Please note that all values here are machine-learned estimates of the indicated method's results, not actual calculations or measurements. Some random noise has been added.

The ML-r²SCAN number for the best-site segregation energy (interface minus semiconductor interior) of antimony on the Si sublattice where a-Ti0.8B0.2O1.63N0.18 meets SiGe (100) (remark: an idealized interface; a learned potential made the glass) is -0.5 eV.
For reference, the ML-r²SCAN relaxed separation work for sodium (110) on rock salt-structured tantalum nitride (001) with hydrogen at a dose of 1.7e14 cm^-2 trapped beneath the film (remark: not checked against measurements) is 0.5 J/m².
The short answer is that the ML-r²SCAN interface segregation energy (referenced to the dopant inside the semiconductor, negative if the best interface site attracts it) for the N_Si substitutional defect at the boundary between silicon (110) and a film of lanthanum monogermanide (remark: an idealized interface) is about -4.1 eV.
For a system consisting of one sulfur atom in an interstitial position at the interface that SiGe (110) forms with HfIr3 (remark: an idealized interface), the ML-r²SCAN dopant segregation energy (positive if the dopant prefers the semiconductor interior to every interface site) is -2.28 eV.
Within the ML-HSE approximation, the pair binding energy (neutral defects, isolated defects minus complex) for Ba_In–Zr_In in ZB indium phosphide takes the value 1.2 eV.
[ML-HSE] The E_bind (neutral defects, positive if bound) for As on O's site next to interstitial Nb in α-quartz SiO2 (P3221) is about 4.8 eV.
According to ML-HSE, the full dissociation energy (cost of separating the cluster into a vacancy and individual dopants, all neutral) for a vacant site bordered by one Bi and three B in substitutional positions in diamond-cubic Ge (Fd-3m) equals 2.3 eV.
Method: ML-r²SCAN; property: segregation energy (best interface site versus semiconductor bulk, negative values favour pile-up); structure: a substitutional sulfur atom located at the SiGe (100)/lutetium (hcp) boundary (remark: an idealized interface); value: -4.3 eV.
